Machine-learning estimates, not calculations

{"compound": "zinc-blende CdTe", "system": "Cl substituting for Te paired with P at a Te site", "method": "estimated HSE06", "defect-pair binding energy for Cl_Te(+1) + P_Te(-1) → Cl_Te–P_Te(0) [eV]": 0.37}